{"formula": "CdAg16B15SbPt5Se35", "sg": "I-4", "xc": "ML-DFT (r2SCAN)", "estimated VBM–CBM gap [eV]": 0.3}
{"formula": "amorphous Ti67Ta30Lu3 oxide", "xc": "ML-r2SCAN+rVV10", "remark": "a learned potential made the glass", "modulus of elasticity [GPa]": 109}